{"compound": "Sr3Y4Mg2Zn14Ir2", "space_group": "P6_3mc", "method": "ML-r²SCAN", "rms Fermi velocity [×10⁵ m/s]": 2.90}
{"compound": "La2MgGa3Al4", "space_group": "P31m", "method": "ML-r²SCAN", "interband ε2 (1.5 eV)": 33.5}
{"compound": "Pd8Al2Te", "space_group": "C2/m", "method": "ML-r²SCAN", "elastic constant (C44) [GPa]": 50.5}
{"compound": "Y3Cu2In3", "space_group": "P-62m", "method": "ML-r²SCAN", "unscreened plasma energy of free electrons [eV]": 4.09}